formula & symmetry & system & functional & remark & result \\
\hline
TiRh₃/3C-SiC(100) Schottky contact & - & - & ML-DFT-r2SCAN & - & specific interfacial energy 1.38 J m-2 \\
WSi₂(110)/1L ZrNCl junction & - & - & ML-r²SCAN+rVV10 & - & energy per unit area to separate the interface into unrelaxed slabs 0.38 J m-2 \\
CaWON₂ & Pca2₁, no. 29 & - & ML-DFT-r2SCAN & - & mh 1.37 mₑ \\
Li2CuP2O7 & C2/c & V on Li's site, in the growth that favours it most & ML-r²SCAN with HSE06 band edges & further charges may be stable & midgap formation energy 2.45 eV \\
Re(0001)/1L WSi₂N₄ junction & - & - & ML-r²SCAN+rVV10 & - & energy per unit area to separate the interface into unrelaxed slabs 0.48 J m-2 \\
(112) Ba₃MgRe₂Au₂O₁₁ surface & Pmn2₁, no. 31 & - & ML-DFT-r2SCAN & - & surface energy 0.70 J m-2 \\
film of cubic ScPt₃(100) on orthorhombic ZrGeTe₄(010) & - & - & ML-r²SCAN+rVV10 & this method failed a lab check & interface separation energy 1.58 J m-2 \\
BaPd₂Zn intermetallic & P4̄3m, no. 215 & - & ML-DFT-PBEsol & - & bulk resistivity at room temperature 19.4 μΩ·cm \\
Y₂MgCuO₅ (yttrium magnesium copper oxide) & Pnma, no. 62 & - & ML-r²SCAN+D4 & - & bulk modulus 148 GPa \\
BiScO3/SrSnO3 on AgNbO3(001) & - & - & an ML model of a dielectric-dependent hybrid + spin-orbit coupling & this method failed a lab check & VBO (BiScO₃ − SrSnO₃) 1.62 eV \\
SrCaCuCl₆ (strontium calcium copper chloride) & P2₁/c, no. 14 & - & ML-r²SCAN+U+rVV10 & - & mh 12.7 mₑ \\
stack with a mixed oxide of dysprosium (75%) and rubidium (25%) between amorphous SiO₂ and amorphous HfO₂ & - & - & ML-DFT-r2SCAN & a learned potential made the glass; this method failed a lab check; the HfO2 is largely crystalline & threshold voltage shift ΔVth -0.798 V \\